Machine-learning estimates for possibly hypothetical materials (not simulated directly)

When the Ir(111)–YAlO3(010) interface is calculated with ML-r2SCAN+rVV10 with HSE06 band edges, the electron Schottky barrier is 4.37 eV.
When the Ni(111)–Zr-ended CaZrO3(010) interface is calculated with ML-r2SCAN+rVV10 with HSE06 band edges, the electron Schottky barrier is 2.45 eV.
We ran ML-r2SCAN+rVV10 with HSE06 band edges on the Sn(100)–CaCO3(10−14) interface and found that its electron Schottky barrier is 3.68 eV.
We ran ML-r2SCAN+rVV10 with HSE06 band edges on the Re(0001)–ZrO2-ended BaZrO3(001) interface and found that its electron Schottky barrier is 1.56 eV.
We ran ML-r2SCAN+rVV10 with HSE06 band edges on Pd(001) on SrO(001) (rock salt structure) and found that its electron Schottky barrier is 2.67 eV.
We ran ML-r2SCAN+rVV10 with HSE06 band edges on the Cu3Au(111)–ZrSiO4(101) interface and found that its electron Schottky barrier is 3.22 eV.
We ran ML-r2SCAN+rVV10 with HSE06 band edges on the Mo(110)–BaO-ended BaZrO3(001) interface and found that its electron Schottky barrier is 1.01 eV.
When CuAu(101) on Sc2Si2O7(110) (thortveitite structure) is calculated with ML-r2SCAN+rVV10 with HSE06 band edges, the electron Schottky barrier is 2.22 eV.
We ran ML-r2SCAN+rVV10 with HSE06 band edges on the Ir(001)–Mg-ended KMgF3(001) interface and found that its electron Schottky barrier is 5.37 eV.
We ran ML-r2SCAN+rVV10 with HSE06 band edges on the Rh(111)–NaTaO3(001) interface and found that its electron Schottky barrier is 0.68 eV.
When the Pt(111)–YF3(001) interface is calculated with ML-r2SCAN+rVV10 with HSE06 band edges, the electron Schottky barrier is 5.49 eV.
When In(101) on BaO-ended BaSnO3(001) (cubic perovskite structure) is calculated with ML-r2SCAN+rVV10 with HSE06 band edges, the electron Schottky barrier is -0.46 eV.
When the Ag(001)–YF3(001) interface is calculated with ML-r2SCAN+rVV10 with HSE06 band edges, the electron Schottky barrier is 4.27 eV.
When the In(101)–SnO2(101) interface is calculated with ML-r2SCAN+rVV10 with HSE06 band edges, the electron Schottky barrier is -0.29 eV.
We ran ML-r2SCAN+rVV10 with HSE06 band edges on Au(001) on CaCO3(10−14) (calcite structure) and found that its electron Schottky barrier is 4.36 eV.
When V(110) on Mg-ended KMgF3(001) (cubic perovskite structure) is calculated with ML-r2SCAN+rVV10 with HSE06 band edges, the electron Schottky barrier is 3.47 eV.
When La(111) on Al2O3(01−12) (corundum structure) is calculated with ML-r2SCAN+rVV10 with HSE06 band edges, the electron Schottky barrier is 3.12 eV.
When the Ba(110)–TiO2-ended SrTiO3(001) interface is calculated with ML-r2SCAN+rVV10 with HSE06 band edges, the electron Schottky barrier is -0.17 eV.
When the Sn(100)–LaAlO3(10−10) interface is calculated with ML-r2SCAN+rVV10 with HSE06 band edges, the electron Schottky barrier is 1.58 eV.
When the Al3Sc(111)–brookite-type TiO2(001) interface is calculated with ML-r2SCAN+rVV10 with HSE06 band edges, the electron Schottky barrier is 0.27 eV.
When the Al(111)–Ti-ended PbTiO3(100) interface is calculated with ML-r2SCAN+rVV10 with HSE06 band edges, the electron Schottky barrier is 0.43 eV.
When the W(110)–LaPO4(001) interface is calculated with ML-r2SCAN+rVV10 with HSE06 band edges, the electron Schottky barrier is 2.98 eV.
We ran ML-r2SCAN+rVV10 with HSE06 band edges on Cu(001) on YVO4(100) (zircon structure) and found that its electron Schottky barrier is 0.33 eV.
When the Ta(110)–Pb-ended PbTiO3(100) interface is calculated with ML-r2SCAN+rVV10 with HSE06 band edges, the electron Schottky barrier is 0.49 eV.
We ran ML-r2SCAN+rVV10 with HSE06 band edges on the Nb(110)–ZnGa2O4(001) interface and found that its electron Schottky barrier is 0.34 eV.
We ran ML-r2SCAN+rVV10 with HSE06 band edges on Ag(111) on SrO-ended SrTiO3(001) (cubic perovskite structure) and found that its electron Schottky barrier is 1.64 eV.
We ran ML-r2SCAN+rVV10 with HSE06 band edges on TiN(001) on InTaO4(010) (wolframite structure) and found that its electron Schottky barrier is 1.12 eV.
When Mo(110) on Ti-ended PbTiO3(100) (tetragonal perovskite structure) is calculated with ML-r2SCAN+rVV10 with HSE06 band edges, the electron Schottky barrier is 0.39 eV.
When W(110) on SrO-ended SrTiO3(001) (cubic perovskite structure) is calculated with ML-r2SCAN+rVV10 with HSE06 band edges, the electron Schottky barrier is 0.05 eV.
When the CoAl(110)–baddeleyite-type ZrO2(001) interface is calculated with ML-r2SCAN+rVV10 with HSE06 band edges, the electron Schottky barrier is 1.26 eV.
We ran ML-r2SCAN+rVV10 with HSE06 band edges on K(110) on Y2O3(110) (bixbyite structure) and found that its electron Schottky barrier is 1.37 eV.
When Cu(111) on In2O3(0001) (corundum structure) is calculated with ML-r2SCAN+rVV10 with HSE06 band edges, the electron Schottky barrier is -0.05 eV.